In0.875Ga0.125As0.1875P0.8125/GaAs0.0625P0.3125Sb0.625 on InP(110) by ML-HSE06 + SOC (remark: this method failed a lab check) -> hole barrier from the first layer into the second -0.74 eV
Ge0.96875Sn0.03125/Si0.71875Ge0.28125 heterojunction on a (001) Si0.5Ge0.5 substrate by ML-HSE06 + SOC (remark: this method failed a lab check) -> hole barrier from the first layer into the second 0.73 eV
In0.1875Al0.625Ga0.1875As/AlSb heterojunction on a (001) GaAs substrate by ML-HSE06 + SOC (remark: this method failed a lab check) -> hole barrier from the first layer into the second -1.01 eV
In0.8125Ga0.1875As0.8125P0.1875/GaAs0.75P0.25 heterojunction on a (110) GaAs0.5625P0.4375 substrate by ML-HSE06 + SOC (remark: this method failed a lab check) -> hole barrier from the first layer into the second 0.43 eV
Si0.03125Ge0.96875/InP on GaAs(110) by ML-HSE06 + SOC (remark: this method failed a lab check) -> hole barrier from the first layer into the second 0.75 eV
In0.5Ga0.5As0.125P0.875/GaAs heterojunction on a (001) GaAs substrate by ML-HSE06 + SOC (remark: this method failed a lab check) -> hole barrier from the first layer into the second -0.37 eV
In0.6875Ga0.3125As/In0.1875Al0.8125As heterojunction on a (001) InP substrate by ML-HSE06 + SOC (remark: this method failed a lab check) -> hole barrier from the first layer into the second 0.38 eV
GaSb/Hg0.125Mg0.875Se heterojunction on a (001) GaSb substrate by ML-HSE06 + SOC (remark: this method failed a lab check) -> hole barrier from the first layer into the second 1.95 eV
Al0.875Ga0.125As/Zn0.8125Cd0.1875S0.75Te0.25 heterojunction on a (001) GaAs substrate by ML-HSE06 + SOC (remark: this method failed a lab check) -> hole barrier from the first layer into the second 0.33 eV
InAs/Al0.875Ga0.125Sb heterojunction on a (110) GaSb substrate by ML-HSE06 + SOC (remark: this method failed a lab check) -> hole barrier from the first layer into the second -0.29 eV
Al0.875Ga0.125P/In0.125Ga0.875P on GaP(001) by ML-HSE06 + SOC (remark: this method failed a lab check) -> hole barrier from the first layer into the second -0.59 eV
GaN/In0.1875Ga0.8125N heterojunction on a (0001) BN substrate by ML-HSE06 + SOC (remark: this method failed a lab check) -> hole barrier from the first layer into the second -0.28 eV
Al0.1875Ga0.8125P/Ge0.96875Sn0.03125 heterojunction on a (001) GaAs0.5625Sb0.4375 substrate by ML-HSE06 + SOC (remark: this method failed a lab check) -> hole barrier from the first layer into the second -0.83 eV
In0.375Ga0.625As/P on In0.25Ga0.75As(001) by ML-HSE06 + SOC (remark: this method failed a lab check) -> hole barrier from the first layer into the second 0.18 eV
Hg0.625Zn0.375S/Al0.0625Ga0.9375Sb heterojunction on a (001) AlSb substrate by ML-HSE06 + SOC (remark: this method failed a lab check) -> hole barrier from the first layer into the second -0.98 eV
In0.75Ga0.25As0.6875P0.3125/AlP0.375Sb0.625 heterojunction on a (001) InP substrate by ML-HSE06 + SOC (remark: this method failed a lab check) -> hole barrier from the first layer into the second -0.12 eV
Si0.46875Ge0.53125/GaAs0.0625P0.8125Sb0.125 heterojunction on a (110) Ge substrate by ML-HSE06 + SOC (remark: this method failed a lab check) -> hole barrier from the first layer into the second 0.31 eV
In0.375Ga0.625As/In0.125Al0.875P0.9375Sb0.0625 heterojunction on a (001) Al0.5Ga0.5P substrate by ML-HSE06 + SOC (remark: this method failed a lab check) -> hole barrier from the first layer into the second 0.97 eV
Si0.125Ge0.875/Si0.4375Ge0.5625 on Ge(001) by ML-HSE06 + SOC (remark: this method failed a lab check) -> hole barrier from the first layer into the second 0.17 eV
MgS0.9375Se0.0625/In0.4375Al0.5625As heterojunction on a (001) InP substrate by ML-HSE06 + SOC (remark: this method failed a lab check) -> hole barrier from the first layer into the second -1.95 eV
In0.3125Ga0.6875As/AlAs on GaP(001) by ML-HSE06 + SOC (remark: this method failed a lab check) -> hole barrier from the first layer into the second 0.75 eV
In0.5Al0.125Ga0.375P/In0.5Ga0.5As0.25P0.75 on InAs0.5P0.5(001) by ML-HSE06 + SOC (remark: this method failed a lab check) -> hole barrier from the first layer into the second -0.13 eV
Al0.625Ga0.375As0.5625P0.4375/In0.375Al0.3125Ga0.3125P heterojunction on a (110) GaAs substrate by ML-HSE06 + SOC (remark: this method failed a lab check) -> hole barrier from the first layer into the second 0.14 eV
GaSb/In0.25Al0.75As0.1875Sb0.8125 heterojunction on a (001) InAs substrate by ML-HSE06 + SOC (remark: this method failed a lab check) -> hole barrier from the first layer into the second 0.38 eV
InAs0.3125P0.6875/Al0.5625Ga0.4375As0.4375Sb0.5625 heterojunction on a (110) In0.553Ga0.447As substrate by ML-HSE06 + SOC (remark: this method failed a lab check) -> hole barrier from the first layer into the second -0.43 eV
Si0.71875Ge0.28125/Si0.4375Ge0.5625 heterojunction on a (001) Si0.78125Ge0.21875 substrate by ML-HSE06 + SOC (remark: this method failed a lab check) -> hole barrier from the first layer into the second -0.30 eV
Si0.8125Ge0.1875/Si0.78125Ge0.21875 on Si0.9375Ge0.0625(001) by ML-HSE06 + SOC (remark: this method failed a lab check) -> hole barrier from the first layer into the second -0.03 eV
ZnSe0.3125Te0.6875/Zn0.375Cd0.625S heterojunction on a (001) InP substrate by ML-HSE06 + SOC (remark: this method failed a lab check) -> hole barrier from the first layer into the second 1.19 eV
Ge/Ge heterojunction on a (001) Si0.21875Ge0.78125 substrate by ML-HSE06 + SOC (remark: this method failed a lab check) -> hole barrier from the first layer into the second 0.00 eV
GaAs0.125P0.875/In0.1875Al0.3125Ga0.5As on GaAs0.5625Sb0.4375(001) by ML-HSE06 + SOC (remark: this method failed a lab check) -> hole barrier from the first layer into the second 0.06 eV
InAs/GaAs0.875P0.125 heterojunction on a (001) GaAs substrate by ML-HSE06 + SOC (remark: this method failed a lab check) -> hole barrier from the first layer into the second 0.39 eV
Zn0.625Cd0.375Te/ZnTe heterojunction on a (001) GaSb substrate by ML-HSE06 + SOC (remark: this method failed a lab check) -> hole barrier from the first layer into the second 0.06 eV